| compound | space group | method | result |
|---|---|---|---|
| ZnLi2GeSe4 | I-4 | ML-r2SCAN | longitudinal piezoelectric d constant maximised over direction 2 pC/N |
| Ba2YAl2Si2 | Amm2 | ML-r2SCAN | Im ε_inter at ħω = 0.75 eV 15 |